Surrogate-model predictions

Task: estimate the estimated r2SCAN+rVV10 result for P63/mmc Hf2S(10-12)/Immm Ti3B4(001).
Answer: work of separation 2.99 J/m²